Estimates, from a fitted model

Columns: ML-estimated elastic constant c33 [GPa]; ML-estimated linear thermal expansion coefficient [10⁻⁶/K]; ML-estimated Debye temperature [K]
Ba2Br5Hg | 40.6 28 142
CuSr(RuO3)2 | 258 10 422
LaB7 | 450 6.2 814
Ca0.01Mg0.01Mn0.49Fe0.49CO3 | 121 11 499
Cs3NaCr2O8 | 52 30 234
HoNi2B2N | 316 9 434
YNi2Te2C | 116 12 245
SbNi2 | 249 14 317
Sr2Ti0.9Ag0.1O4 | 232 12 487
GeTmPd | 184 13 272
Ca3RhI3F6 | 45.5 20 207
GeTi3 | 230 11 375
ScCO3 | 146 9 578
BaGe4O8.94S0.06 | 194 5.5 420
Zr0.93Se1.99O0.01 | 41.3 14 218
O9Sb2Si3 | 72 9 408
Mg0.99Mn0.01O2H2 | 48.8 14 576
TiCd0.788Pb1.182 | 129 16 198
LaAsS4 | 68 12 251
GeO (germanium(II) oxide) | 58 16 380